a-SiMgYOx (Si:Mg:Y = 84:10:6) by ML-r²SCAN (remark: a learned potential made the glass) => formation energy -2.96 eV/atom
amorphous Ta45Si32Al18Ti5 oxide by ML-r²SCAN (remark: a learned potential made the glass) => formation energy -2.96 eV/atom
amorphous Ga16As11Se73 by ML-r²SCAN+D3 (remark: a learned potential made the glass) => formation energy -0.19 eV/atom
a-MgTiOx (Mg:Ti = 66:34) by ML-r²SCAN (remark: a learned potential made the glass) => formation energy -2.92 eV/atom
a-Ge–Sb–Te (15 at.% Ge, 5 at.% Sb and 80 at.% Te) by ML-r²SCAN+D3 (remark: a learned potential made the glass) => formation energy 0.08 eV/atom
amorphous Ta43Si40Sc17 oxide by ML-r²SCAN (remark: a learned potential made the glass) => formation energy -3.04 eV/atom
amorphous Se67Mg33 oxynitride with 11% N by ML-r²SCAN (remark: a learned potential made the glass) => formation energy -1.81 eV/atom
amorphous Al50Sr30As20 oxide by ML-r²SCAN (remark: a learned potential made the glass) => formation energy -2.96 eV/atom
a-AlCaSiOx (Al:Ca:Si = 54:38:8) by ML-r²SCAN (remark: a learned potential made the glass) => formation energy -3.20 eV/atom
amorphous Ta46Si39Y15 oxide by ML-r²SCAN (remark: a learned potential made the glass) => formation energy -3.06 eV/atom
a-SiTaOx (Si:Ta = 85:15) by ML-r²SCAN (remark: a learned potential made the glass) => formation energy -2.93 eV/atom
a-La-Si-Sc-O-N (cation ratio La:Si:Sc = 35:35:30, N/(N+O) = 0.21) by ML-r²SCAN (remark: a learned potential made the glass) => formation energy -3.01 eV/atom